Machine-learning estimates, not calculations

ML-HSE06 run on ferroelectric orthorhombic HfO2, sulfur–yttrium complex (SO–YHf) (remark: shallow levels aren't counted) finished: (+3/+1) level relative to the valence band maximum = 1.6 eV
estimated HSE06 run on wurtzite ZnO, bromine–tantalum complex (BrO–TaZn) (remark: shallow levels aren't counted) finished: (+3/+2) level relative to the valence band maximum = 1.65 eV